Machine-learning estimates for real and hypothetical materials (not calculations).

YMg2B6 [P6/mmm], (10-12)-oriented surface
functional: ML-DFT (PBEsol)
work function: 3.60 eV

BaSrSn [F-43m], at T = 300 K
functional: ML-DFT (r2SCAN)
isotopically pure lattice thermal conductivity: 2.43 W/(m K)

monolayer ZrNCl on ZrSiS
functional: ML-r²SCAN+rVV10 with HSE06 band edges
remark: this method failed a lab check
electron barrier: 0.34 eV

SrRuO3(O2) [P-1], (01-1)-oriented surface
functional: ML-DFT (r2SCAN)
ionization potential: 6.30 eV

CdAlCl4 [P-1]
functional: ML-r²SCAN+rVV10
hole mass: 6.3 m_e

Sr2NbWO6 [Fm-3m], Nb/W site exchange, charge: 0
functional: ML-r²SCAN+U
energy to exchange two nearby atoms: 1.03 eV

melt-quenched amorphous Bi–Se–S (4 at.% Bi, 71 at.% Se and 25 at.% S)
functional: ML-r²SCAN with HSE06's shift
remark: a learned potential made the glass; this method failed a lab check
estimated Tauc gap: 1.56 eV

monolayer SnO on Au(100)
functional: ML-r²SCAN+rVV10
unrelaxed work of separation: 1.31 J/m²

NaOsO2F2 [P21/c]
functional: ML-DFT (r2SCAN)
mean electron effective mass: 2.20 electron masses

NaAcP2S6 [P-1]
functional: ML-DFT (r2SCAN)
hole mass: 1.94 m_e

Rb3La3PaS8 [R-3m]
functional: ML-r²SCAN+rVV10, without spin-orbit coupling
mean electron effective mass: 1.04 electron masses

4H-SiC(0001) with an Au5Sn overlayer
functional: ML-r²SCAN with HSE06 band edges
remark: this method failed a lab check
electron barrier: 1.55 eV